Rough figures, taken from calculations and perturbed at random

crystal  symmetry  system  method  remark  result
alpha-quartz SiO2  P3221  C_O-N_O complex  approximate HSE06  -  binding energy (positive if they attract) (C_O(0) + N_O(0) → C_O–N_O(0)) 2.86 eV
monoclinic HfO2  -  C_O-C_O complex  approximate HSE06  C_O–C_O(+8) may not be converged; the host may rearrange around C_O–C_O(+8); a level of C_O–C_O may be missing  association energy for C_O(+4) + C_O(+4) → C_O–C_O(+8) -2.13 eV
hafnon, HfSiO4  -  nearest-neighbour configuration of substitutional La on the Hf site and N at a site normally held by O  approximate HSE06  La_Hf–N_O(+1) has rearranged away from the named sites; the host may rearrange around La_Hf–N_O(+1)  association energy for La_Hf(-1) + N_O(+2) → La_Hf–N_O(+1) 1.17 eV
bulk hexagonal BN  -  nearest-neighbour pair of Si occupying one B site and substitutional N on the B site  approximate HSE06  -  association energy for N_B(+1) + Si_B(+1) → N_B–Si_B(+2) -0.66 eV
c-Si  -  N-on-Si substitution and Au on the Si sublattice side by side  approximate HSE06  at or just beyond a band edge in HSE06  thermodynamic -1/-2 level above the valence band 0.97 eV
zinc-blende GaAs  -  Cr atom at an interstitial site in the +1 charge state, unpaired electrons: 5  approximate HSE06  -  activation energy for migration (in all three dimensions) 0.5 eV
anatase TiO2  -  V_Ti defect adjacent to the F-on-O substitution  approximate HSE06  the host may rearrange around F_O–v_Ti(0); the host may rearrange around v_Ti(0)  charge-neutral pair binding energy 1.95 eV
hexagonal GaN  -  As_N-C_N complex  approximate HSE06  -  charge-conserving binding energy for As_N(+1) + C_N(0) → As_N–C_N(+1) 1.24 eV
rutile GeO2  P42/mnm  complex of F at an O site and a Ge vacancy  approximate HSE06  F_O–v_Ge(+2) can rearrange into a lower defect; the host may rearrange around F_O–v_Ge(+2); a lower state of F_O–v_Ge(+2) may be missing; F_O–v_Ge can rearrange into a lower defect; v_Ge(0) can rearrange into a lower defect; the host may rearrange around v_Ge(0); v_Ge can rearrange into a lower defect  binding energy at E_F = the valence band's top 1.57 eV
α-Al2O3  -  Mg_Al-Zr_Al complex  approximate HSE06  -  binding energy associated with Mg_Al(-1) + Zr_Al(-1) → Mg_Al–Zr_Al(-2) -0.44 eV
monoclinic ZrO2  P21/c  Ca atom occupying a Zr site paired with Ti replacing a Zr atom  approximate HSE06  the host may rearrange around Ca_Zr–Ti_Zr(0); the host may rearrange around Ca_Zr(0)  neutral complex dissociation energy 0.63 eV
zircon, ZrSiO4  -  complex of P at a site normally held by Si and the Zr monovacancy at nearest-neighbour separation  approximate HSE06  P_Si–v_Zr can rearrange into a lower defect  transition level above valence band (-1/-3) 1.73 eV
4H-SiC  -  B on the C site next to Be in place of one Si atom  approximate HSE06  B_C–Be_Si can rearrange into a lower defect  binding energy (attraction positive) for B_C(0) + Be_Si(-1) → B_C–Be_Si(-1) 2.01 eV
β-Ga2O3  -  nearest-neighbour pair of Cl occupying one O site and C substituting for O  approximate HSE06  -  E(+1/-1) − E_VBM 2.82 eV
bulk 2H-MoS2  -  interstitial N atoms with charge -1  approximate r2SCAN  -  diffusion barrier (within the (0 0 1) plane) 2 eV
wurtzite ZnO  -  substitutional Ga on the Zn site next to a vacancy on the O sublattice  approximate HSE06  -  pair binding energy at total charge +3 -1.23 eV
HfZrO4  Pc  C on O's site next to F on O's site, an ordered alloy  approximate HSE06  the host may rearrange around C_O–F_O(+7); C_O–F_O(+7) may not be converged; the host may rearrange around C_O(+6); C_O(+6) may not be converged  fixed-charge binding energy for C_O(+6) + F_O(+1) → C_O–F_O(+7) -1.59 eV
crystalline InGaZnO4, with Ga and Zn ordered in rows  -  Si on Ga's site next to a vacancy of Ga  approximate HSE06  the host may rearrange around Si_Ga–v_Ga(+1); Si_Ga–v_Ga can rearrange into a lower defect  +1/-2 ionization level above the VBM 0.9 eV
alpha-Ge  -  B_Ge substitutional defect paired with substitutional N on the Ge site at nearest-neighbour distance  approximate HSE06  -  pair binding energy at total charge -3 -0.78 eV
bixbyite In2O3  Ia-3  complex of the Hf_In substitutional defect and N at a site normally held by O at nearest-neighbour separation  approximate HSE06  -  transition level below conduction band (+1/0) 1.22 eV
periclase (MgO)  -  N substituting for O as a nearest neighbour of interstitial H  approximate HSE06  -  defect-pair binding energy for N_O(-1) + H_i(+1) → N_O–H_i(0) 2.67 eV
sinoite (Si2N2O)  -  vacancy on the Si site beside substitutional O on the N sublattice  approximate HSE06  O_N–v_Si(-3) may not be converged; O_N–v_Si can rearrange into a lower defect; v_Si(-4) may not be converged; v_Si can rearrange into a lower defect  energy gain upon O_N(+1) + v_Si(-4) → O_N–v_Si(-3) 5.54 eV
beta-Si3N4  -  O_i-O_i pair  approximate HSE06  O_i–O_i(-4) may not be converged; O_i–O_i can rearrange into a lower defect; the host may rearrange around O_i(-2)  binding energy (attraction positive) for O_i(-2) + O_i(-2) → O_i–O_i(-4) -1.69 eV
rutile SnO2  -  Sn vacancy  approximate HSE06  the host may rearrange around v_Sn(-1); v_Sn can rearrange into a lower defect  ε(-1/-3) referenced to the valence band edge 2.08 eV